Estimated by a model fitted to DFT

Diffusion of the Ta<sub>Al</sub>-V<sub>Al</sub> complex in AlN (singly negative) was studied in ML-predicted DFT (r2SCAN), where its migration barrier equals 3.04 eV.
Within surrogate DFT (r2SCAN), diffusion of the N<sub>C</sub>-V<sub>C</sub> complex in 4H-SiC (net charge 0) is found to have a migration barrier of 3.66 eV.
Within ML-DFT (r2SCAN), diffusion of interstitial C in α-quartz SiO<sub>2</sub> (doubly positive) is found to have a migration barrier of 1.93 eV.
Within surrogate DFT (r2SCAN), diffusion of the B<sub>Si</sub>-V<sub>Si</sub> complex in Si (singly positive) is found to have a migration barrier of 2.13 eV.
Diffusion of interstitial Pt in β-Si<sub>3</sub>N<sub>4</sub> (doubly positive) was studied in ML-predicted DFT (r2SCAN), where its migration barrier equals 0.68 eV.
Within estimated DFT (r2SCAN), Mn migration by the vacancy mechanism in C [Fd-3m] (diamond-cubic, on C's site, paired with a vacancy of C, charge +2) is found to have a migration barrier of 7.65 eV.
Within ML-DFT (r2SCAN), Te migration by the vacancy mechanism in ZrO2 [P42/nmc] (tetragonal, on O's site, paired with a vacancy of O, charge -2) is found to have a migration barrier of 3.55 eV.
Within ML-estimated DFT (r2SCAN), Lu migration by the vacancy mechanism in CoSi2 [Fm-3m] (fluorite-type, on Co's site, paired with a vacancy of Co) is found to have a migration barrier of 2.98 eV.
Diffusion of interstitial Co in ordered crystalline InGaZnO<sub>4</sub> (triply positive) was studied in ML-estimated DFT (r2SCAN), where its migration barrier equals 1.44 eV.
Diffusion of interstitial Hf in zincblende BAs (net charge 0) was studied in ML-DFT (r2SCAN), where its migration barrier equals 2.77 eV.
Within ML-estimated DFT (r2SCAN), La migration by the vacancy mechanism in ZnO [P63mc] (wurtzite, on Zn's site, paired with a vacancy of Zn, charge -1) is found to have a migration barrier of 1.59 eV.
Diffusion of the La<sub>Zn</sub>-V<sub>Zn</sub> complex in ZnTe (singly negative) was studied in ML-predicted DFT (r2SCAN), where its migration barrier equals 1.63 eV.
B migration by the interstitial mechanism in LaAlO3 [R-3c] (rhombohedral, charge -1) was studied in ML-DFT (r2SCAN), where its migration barrier equals 1.78 eV.
Within surrogate DFT (r2SCAN), diffusion of the As<sub>O</sub>-V<sub>O</sub> complex in θ-Al<sub>2</sub>O<sub>3</sub> (singly positive) is found to have a migration barrier of 2.82 eV.
Within estimated hybrid DFT (HSE06), diffusion of interstitial Si in tetragonal SnO (net charge +4) is found to have a migration barrier of 1.41 eV.
Hf migration by the interstitial mechanism in ZrSiO4 [I41/amd] (zircon-type, charge +2) was studied in surrogate hybrid DFT (HSE06), where its migration barrier equals 0.77 eV.
Within ML-DFT (r2SCAN), diffusion of interstitial P in ZnSe (triply positive) is found to have a migration barrier of 1.07 eV.
Within estimated DFT (r2SCAN), diffusion of interstitial B in AlAs (triply positive) is found to have a migration barrier of 0.69 eV.
Within surrogate DFT (r2SCAN), diffusion of interstitial Ni in cuprite Cu<sub>2</sub>O (doubly positive) is found to have a migration barrier of 0.73 eV.
Within ML-DFT (r2SCAN), diffusion of interstitial C in hexagonal La<sub>2</sub>O<sub>3</sub> (net charge 0) is found to have a migration barrier of 1.64 eV.
Diffusion of the Cu<sub>Si</sub>-V<sub>Si</sub> complex in fluorite-type NiSi<sub>2</sub> was studied in ML-predicted DFT (r2SCAN), where its migration barrier equals 1.71 eV.
Cd migration by the vacancy mechanism in SnO2 [P42/mnm] (rutile, on Sn's site, paired with a vacancy of Sn, charge -6) was studied in ML-hybrid DFT (HSE06), where its migration barrier equals 2.04 eV.
Within estimated DFT (r2SCAN), diffusion of the Au<sub>Ir</sub>-V<sub>Ir</sub> complex in Ir is found to have a migration barrier of 2.47 eV.
As migration by the interstitial mechanism in SrTiO3 [I4/mcm] (tetragonal, charge +5) was studied in ML-predicted DFT (r2SCAN), where its migration barrier equals 1.9 eV.
Within ML-DFT (r2SCAN), diffusion of the Br<sub>O</sub>-V<sub>O</sub> complex in anatase TiO<sub>2</sub> (triply positive) is found to have a migration barrier of 1.96 eV.
Pd migration by the interstitial mechanism in HfSiO4 [I41/amd] (zircon-type, charge +3) was studied in ML-estimated DFT (r2SCAN), where its migration barrier equals 0.9 eV.
Diffusion of interstitial Co in fluorite-type CaF<sub>2</sub> (triply positive) was studied in ML-predicted DFT (r2SCAN), where its migration barrier equals 2.54 eV.
Ge migration by the vacancy mechanism in ZnS [F-43m] (zinc-blende, on Zn's site, paired with a vacancy of Zn, charge 0) was studied in ML-hybrid DFT (HSE06), where its migration barrier equals 1.85 eV.
Diffusion of interstitial As in wurtzite BeO (triply positive) was studied in ML-estimated DFT (r2SCAN), where its migration barrier equals 2.06 eV.
Within ML-DFT (r2SCAN), diffusion of interstitial W in Ge (triply positive) is found to have a migration barrier of 1.26 eV.
Within ML-predicted DFT (r2SCAN), diffusion of the Te<sub>Ru</sub>-V<sub>Ru</sub> complex in Ru is found to have a migration barrier of 2.49 eV.
Y migration by the vacancy mechanism in GaSb [F-43m] (zinc-blende, on Ga's site, paired with a vacancy of Ga, charge +3) was studied in estimated DFT (r2SCAN), where its migration barrier equals 1.86 eV.